compound; space group; functional; result
orthorhombic Tb₂TiO₅; -; ML-DFT-r2SCAN; frequency of the most intense IR-active phonon 362 1/cm
TlV2O2Cl7; P-1; ML-r2SCAN+U+rVV10; shear wave velocity 1.42 km s⁻¹